Calculated results with some random noise added

At the approximate HSE level, a fluorine-on-nitrogen substitution adjacent to a cadmium-on-gallium substitution in GaN shows a binding energy of the complex (positive means attraction) for neutral defects of 3.41 eV.
At the approximate HSE level, a zinc-on-gallium antisite defect adjacent to a tin-on-gallium substitution in InGaZnO₄ (P2/m, #10) (an ordered alloy) shows a transition level ε(+/0) measured down from the CBM of 2.84 eV.
At the approximate r²SCAN level, interstitial helium (Heᵢ) diffusion in wurtzite BeO (net charge 0) shows an energy barrier for migration along [0 0 1] of 1.7 eV.
At the approximate HSE level, a silicon-on-aluminum substitution adjacent to a beryllium-on-aluminum substitution in AlN (remark: at or just beyond a band edge in HSE06) shows a transition level ε(0/2-) measured from the VBM of 5.95 eV.
At the approximate HSE level, a nitrogen-on-oxygen substitution adjacent to an indium-on-zinc substitution in ZnO shows a binding energy of the complex (positive means attraction) for In_Zn (q = +1) + N_O (q = -1) ⇌ (In_Zn–N_O) (q = 0) of 0.41 eV.
According to approximate HSE, a zirconium-on-gallium substitution adjacent to a silicon-on-gallium substitution in monoclinic Ga₂O₃ has a binding energy of the complex (positive means attraction) for neutral defects of -0.32 eV.
According to approximate HSE, a titanium-on-hafnium substitution adjacent to an aluminum-on-zirconium substitution in ordered Hf₀.₅Zr₀.₅O₂ (Pc, #7) (an ordered alloy) has a binding energy of the complex (positive means attraction) for Al_Zr (q = -1) + Ti_Hf (q = -2) ⇌ (Al_Zr–Ti_Hf) (q = -3) of -0.23 eV.
At the approximate HSE level, a tin-on-silicon substitution adjacent to a carbon-on-oxygen substitution in quartz (SiO₂) (P3₂21, #154) (remark: C_O–Sn_Si(-2) has rearranged away from the named sites) shows a binding energy of the complex (positive means attraction) for Fermi energy at the conduction band edge of -0.32 eV.
At the approximate HSE level, a germanium-on-zirconium substitution adjacent to a germanium-on-zirconium substitution in m-ZrO₂ shows a binding energy of the complex (positive means attraction) for neutral defects of 0.24 eV.
According to approximate r²SCAN, vacancy-assisted diffusion of substitutional sulfur on silicon sites in 3C-SiC (singly positive, unpaired electrons: 1) has an E_mig for 3D diffusion of 5.36 eV.
According to approximate HSE, chlorine in an interstitial position adjacent to sulfur at a substitutional site in Si has a binding energy of the complex (positive means attraction) for S_Si (q = 0) + Clᵢ (q = 0) ⇌ (S_Si–Clᵢ) (q = 0) of 2.19 eV.
According to approximate HSE, a niobium-on-hafnium substitution adjacent to a fluorine-on-oxygen substitution in monoclinic HfO₂ has a binding energy of the complex (positive means attraction) for neutral defects of 2.01 eV.